## Ca3RuO6 (R-3), (10-14) surface
ML-r²SCAN+rVV10 results
surface energy γ: 1.0 J m⁻²